Surrogate-model predictions for known or invented materials

IrNbY (P4/nmm) by ML-DFT-r2SCAN -> density of states at the Fermi energy 0.74 per eV per atom
RhV₃C (Imma) by ML-DFT-r2SCAN -> density of states at the Fermi energy 0.575 per eV per atom
CuNb₅ (Cmmm) by ML-DFT-r2SCAN -> density of states at the Fermi energy 0.97 per eV per atom
PdAu₂Sn₆ (C2/m) by ML-DFT-r2SCAN -> density of states at the Fermi energy 0.379 per eV per atom
Ag₄Fe₂Ca₃ (C2/m) by ML-DFT-r2SCAN -> density of states at the Fermi energy 0.517 per eV per atom
Ru₅Ir₁₂GaZn₉ (P4₂/n) by ML-DFT-r2SCAN -> density of states at the Fermi energy 0.562 per eV per atom
Ir₄CoGaZnMn (P4/mmm) by ML-DFT-r2SCAN -> density of states at the Fermi energy 0.323 per eV per atom
Ru₅Ir₃Mo₂Cr₂Nb₂Ti₂ (P4mm) by ML-DFT-r2SCAN -> density of states at the Fermi energy 0.445 per eV per atom
YFe₆La₁₂ (R3m) by ML-DFT-r2SCAN -> density of states at the Fermi energy 0.97 per eV per atom
Al₆Mg₆La (Imm2) by ML-DFT-r2SCAN -> density of states at the Fermi energy 0.377 per eV per atom
Ba4Mg3Nb9TlO10 (P-3m1) by ML-DFT-r2SCAN -> density of states at the Fermi energy 0.278 per eV per atom
IrNi₂CuInZnAl₁₀ (Imm2) by ML-DFT-r2SCAN -> density of states at the Fermi energy 0.304 per eV per atom
CaLa4Ir (P21/m) by ML-DFT-r2SCAN -> density of states at the Fermi energy 1.04 per eV per atom
Ru₆Ir₉Co₃Nb₂Zr₄ (P6̄m2) by ML-DFT-r2SCAN -> density of states at the Fermi energy 0.689 per eV per atom
Ca3Ag3SnP3 (Cmcm) by ML-DFT-r2SCAN -> density of states at the Fermi energy 0.154 per eV per atom
BaCo2P2N (I4/mmm) by ML-DFT-r2SCAN -> density of states at the Fermi energy 0.361 per eV per atom